Estimated by a model fitted to DFT

ML-estimated HSE06 gives a calcium atom occupying a hafnium site beside calcium at a hafnium site in monoclinic HfO2 [P21/c] (remark: shallow levels aren't counted) a -2/-4 level, VBM-referenced of 2.04 eV. ML-predicted HSE06 gives the 1NN complex of Y at a site normally held by Hf with Be occupying one Hf site in hafnon, HfSiO4 (remark: shallow levels aren't counted) a 0/-1 ionization level above the VBM of 0.91 eV. ML-HSE06 predicts that the nearest-neighbour pair of the C_Zr substitutional defect and La at a site normally held by Zr in monoclinic ZrO2 (remark: shallow levels aren't counted) has a 0/-1 ionization level above the VBM of 1.2 eV. ML-estimated HSE06 gives iron replacing an aluminum atom next to a Mg_Al substitution in wurtzite AlN (remark: shallow levels aren't counted) a transition level above valence band (+1/0) of 0.17 eV. surrogate HSE06 gives the B-on-Si substitution next to Mo occupying one Si site in 4H-SiC [P63mc] (remark: shallow levels aren't counted) a -1/-2 level, VBM-referenced of 3.11 eV. ML-estimated HSE06 predicts that a complex of gallium in place of one oxygen atom and zinc on the aluminum site in α-Al2O3 [R-3c] (remark: shallow levels aren't counted) has a thermodynamic -2/-3 level above the valence band of 6.74 eV. estimated HSE06 predicts that the first-neighbour pair formed by Ga substituting for B and Cd occupying one B site in cubic BAs [F-43m] (remark: shallow levels aren't counted) has a ε(0/-1) − E_V of 0.56 eV. estimated HSE06 predicts that calcium on the gallium site next to interstitial nickel in β-Ga2O3 [C2/m] (remark: shallow levels aren't counted) has a ε(+2/+1) above the valence band maximum of 0.19 eV. estimated HSE06 predicts that a complex of Lu at a site normally held by Ge and an extra C atom between lattice sites at nearest-neighbour separation in rutile GeO2 [P42/mnm] (remark: shallow levels aren't counted) has a transition level above valence band (+3/+1) of 1.9 eV. ML-predicted HSE06 gives the first-neighbour pair formed by Ga occupying one Si site and an extra Ni atom between lattice sites in zinc-blende SiGe [F-43m] (an ordered alloy) (remark: shallow levels aren't counted) a transition level above valence band (+1/0) of 0.06 eV. ML-HSE06 predicts that Si substituting for O immediately neighbouring a single Be atom replacing Ti in rutile (TiO2) (remark: shallow levels aren't counted) has a (+4/+2) level measured from the valence band maximum of 2.09 eV. ML-HSE06 predicts that the As-on-N substitution and Zr occupying one Si site on neighbouring sites in β-Si3N4 (remark: shallow levels aren't counted) has a thermodynamic +3/+2 level above the valence band of 0.52 eV. ML-HSE06 gives the Ag_Si-B_Si complex in α-quartz SiO2 (remark: shallow levels aren't counted) a -3/-4 charge-state transition energy above the VBM of 5.4 eV. ML-estimated HSE06 predicts that W on Si's site next to a vacancy of Si in orthorhombic Si2N2O (remark: shallow levels aren't counted) has a transition level above valence band (+1/0) of 1.36 eV. ML-predicted HSE06 gives the first-neighbour pair formed by a single F atom replacing S and a single Sc atom replacing Mo in 2H-MoS2 [P63/mmc] (remark: shallow levels aren't counted) a ε(-1/-2) above the valence band maximum of 1.2 eV. surrogate HSE06 predicts that La on Ga's site next to W on Ga's site in zinc-blende GaAs [F-43m] (remark: shallow levels aren't counted) has a location of ε(+2/+1) above the valence band edge of 0.38 eV. surrogate HSE06 gives interstitial cobalt next to a nitrogen interstitial in hexagonal La2O3 [P-3m1] (remark: shallow levels aren't counted) a +5/+4 thermodynamic level (from VBM) of 1.08 eV. ML-HSE06 gives arsenic at a tungsten site next to selenium replacing a sulfur atom in 2H-WS2 [P63/mmc] (remark: shallow levels aren't counted) a ε(0/-1) referenced to the valence band edge of 0.16 eV. ML-estimated HSE06 gives an extra, interstitial K atom beside substitutional Sc on the Hf sublattice in HfZrO4 [Pc] (an ordered alloy) (remark: shallow levels aren't counted) a thermodynamic charge transition level (+1/0) from the valence band of 0.55 eV. estimated HSE06 predicts that C in place of one As atom next to K in place of one Al atom in zinc-blende AlAs (remark: shallow levels aren't counted) has a +1/-1 thermodynamic level (from VBM) of 0.53 eV. ML-estimated HSE06 predicts that an extra, interstitial Li atom beside N in place of one O atom in ZrSiO4 [I41/amd] (remark: shallow levels aren't counted) has a transition level above valence band (0/-2) of 6.24 eV. estimated HSE06 predicts that a nearest-neighbor pair of Cd on the Ga site and C in place of one P atom in zinc-blende GaP [F-43m] (remark: shallow levels aren't counted) has a transition level above valence band (0/-1) of 0.02 eV. estimated DFT-HSE06 gives a Si interstitial complexed with a vanadium interstitial in diamond cubic Si (remark: shallow levels aren't counted) a (0/1-) thermodynamic transition level above the valence band edge of 1.1 eV. ML-HSE06 gives Mo on In's site next to Mo on In's site in bixbyite In2O3 [Ia-3] (remark: shallow levels aren't counted) a ε(+4/+3) − E_V of 1.59 eV.